According to ML-r2SCAN, Tl3Te4 in R-3m has an electrical resistivity at 300 K of 72 μΩ·cm. According to ML-r2SCAN+rVV10, Ag(110)/1L GeS has an unrelaxed separation energy per unit area of 0.88 J/m2.